compound & space group & method & predicted VBM–CBM gap [eV] \\
\hline
La3Eu21Sb8Pt7Rh & Immm & ML-r2SCAN & 0.00 \\